Estimated by a model fitted to DFT

P4/nmm BaHCl(001) on Pm-3m Mg3NF3(100)
functional: ML-predicted r²SCAN+rVV10
ideal work of separation: 0.6 J/m2

Mo(110) on top of BaMg2P2(0001)
functional: ML-predicted r²SCAN+rVV10
remark: this method failed a lab check: work of separation
ideal work of separation: 2.01 J/m2

Y4C5(010) on top of YbHg(110)
functional: ML-predicted r²SCAN+rVV10
ideal work of separation: 2.1 J/m2

FeSn(10-10) on top of AuI(001)
functional: ML-predicted r²SCAN+rVV10
remark: this method failed a lab check: work of separation
ideal work of separation: 0.47 J/m2